Estimates, from a fitted model

Columns: ML-estimated static permittivity; ML-estimated formation enthalpy [eV/atom]; ML-estimated bulk modulus K [GPa]
CeZrSe0.01Ta0.99O6 | 30.6 -3.6 146
C5H4O2N3Br | 4.13 -0.10 10.9
O3ScSi | 10.1 -3.5 156
Fe0.54Zn0.46S | 11.0 -0.76 67
Al3GdO10Sr4 [Cm] | 12.2 -3.4 111
Al0.87In0.13N | 9.9 -1.4 188
LaO6TiV [Pbcn] | 23.6 -3.2 112
LaO8RbS2 | 8.5 -2.4 56
Bi0.8Y0.2VO4 | 32.4 -2.2 81
La2O12S3 | 8.0 -2.4 57
Ba3Ge6N2O12 | 10.1 -2.1 72
As2B2Cu2O9Sr | 7.4 -2.0 69
Ge3S9SrTi | 13.7 -0.9 35.1
LaNaO6S2 | 9.0 -2.3 55
CrO7TlV2 [P21/c] | 12.5 -2.2 55
NdO3Yb [Pnma] | 23.4 -3.7 150
F6Lu4S3 | 12.5 -3.6 103
PbTi0.29Sn0.71O3 | 293 -1.9 106
Ca2O11P2Te2 | 10.6 -2.4 63
AgGaO12P4 | 6.2 -2.2 52
Ba4ErB3O10 | 11.6 -3.2 77
B6Er2Ho2O23Sr8 | 11.8 -3.4 95
CeOs2O6 [P21/c] | 25.5 -1.9 171
F8Mn7O18P10 [P-1] | 6.9 -2.3 45.8